# Learned estimates of DFT results for possibly hypothetical materials

ML-r2SCAN run on MnSi6V2(100) slab (P222_1) finished: adsorption energy of H by r2SCAN = -0.3 eV
ML-r2SCAN with HSE06's shift run on zirconium tantalum hafnium oxide glass (Zr0.52Ta0.31Hf0.17O2.155) (remark: a learned potential made the glass; this method failed a lab check) finished: predicted Tauc gap = 4.9 eV
ML-r2SCAN run on HfO2–BeTi interface (remark: a learned potential made the glass; this method failed a lab check) finished: effective work function = 3.6 eV
ML-r2SCAN run on In2Lu5(112) slab (C2/m) finished: work function = 3.7 eV
ML-r2SCAN run on W6Mo5Cr (P-1), (01-1) surface finished: surface energy = 3.4 J/m2
ML-r2SCAN and r2SCAN+rVV10 run on Bi4Br2Ru (I4/m) finished: electronic permittivity = 11
ML-r2SCAN+rVV10 run on CuMg7Ni14PSn8 (I4mm) finished: formation energy = -0.2 eV/atom
ML-r2SCAN+rVV10 run on Te-Si-Ge glass (35 at.% Si and 27 at.% Ge, balance Te) (remark: a learned potential made the glass) finished: Young's modulus = 41 GPa
ML-r2SCAN run on Hg3In4K4Te12Zn(001) slab (C2/c) finished: ionization potential = 5.0 eV
ML-r2SCAN run on B4DyGa3O12 (R32) (remark: without LO-TO splitting) finished: highest zone-center phonon = 1332 cm-1
ML-r2SCAN+rVV10 run on YZr4N4 (Cm), (010) surface finished: work function = 2.8 eV
ML-r2SCAN+rVV10 run on SiBLaON glass (30.1 at.% Si, 8.6 at.% B, 2.5 at.% La, 22.9 at.% O and 35.9 at.% N) (remark: a learned potential made the glass) finished: Young's modulus = 150 GPa